# Estimates from a network trained on simulations for known or invented materials (not first-principles results)

CoAl(110) deposited on rutile-type SiO2(100) by ML-r²SCAN+rVV10 (remark: this method failed a lab check) => ideal work of separation (W_sep) 0.3 J m⁻²
Ba(110) deposited on MoSi2(101) by ML-r²SCAN+rVV10 (remark: this method failed a lab check) => ideal work of separation (W_sep) 2.2 J m⁻²
K(110) deposited on PbF2(111) by ML-r²SCAN+rVV10 (remark: this method failed a lab check) => ideal work of separation (W_sep) 0.6 J m⁻²
Al3Sc(111) deposited on LiGaO2(100) by ML-r²SCAN+rVV10 (remark: this method failed a lab check) => ideal work of separation (W_sep) 2.0 J m⁻²
Pd(001) deposited on MoO2(010) by ML-r²SCAN+rVV10 (remark: this method failed a lab check) => ideal work of separation (W_sep) 1.4 J m⁻²
Cd(0001) deposited on YOF(0001) by ML-r²SCAN+rVV10 (remark: this method failed a lab check) => ideal work of separation (W_sep) 0.4 J m⁻²
NiAl(110) deposited on B-ended Ta2B(001) by ML-r²SCAN+rVV10 (remark: this method failed a lab check) => ideal work of separation (W_sep) 3.8 J m⁻²
Ni(111) on AlN(10−10) (wurtzite structure) by ML-r²SCAN+rVV10 (remark: this method failed a lab check) => ideal work of separation (W_sep) 2.6 J m⁻²
Ir(001) deposited on Sb2O3(100) by ML-r²SCAN+rVV10 (remark: this method failed a lab check) => ideal work of separation (W_sep) 1.2 J m⁻²
Bi(0001) deposited on V2O5(001) by ML-r²SCAN+rVV10 (remark: this method failed a lab check) => ideal work of separation (W_sep) 0.5 J m⁻²
Ti(0001) deposited on Li2O(111) by ML-r²SCAN+rVV10 (remark: this method failed a lab check) => ideal work of separation (W_sep) 1.0 J m⁻²
Rh(001) deposited on TiB(210) by ML-r²SCAN+rVV10 (remark: this method failed a lab check) => ideal work of separation (W_sep) 5.5 J m⁻²
Zn(0001) deposited on LiCl(110) by ML-r²SCAN+rVV10 (remark: this method failed a lab check) => ideal work of separation (W_sep) 0.3 J m⁻²
Fe(110) deposited on WC-ended W2C(110) by ML-r²SCAN+rVV10 (remark: this method failed a lab check) => ideal work of separation (W_sep) 4.5 J m⁻²
Pd(111) deposited on IrSi(010) by ML-r²SCAN+rVV10 (remark: this method failed a lab check) => ideal work of separation (W_sep) 4.1 J m⁻²
Pt(111) deposited on Sr-ended SrMoO3(001) by ML-r²SCAN+rVV10 (remark: this method failed a lab check) => ideal work of separation (W_sep) 1.9 J m⁻²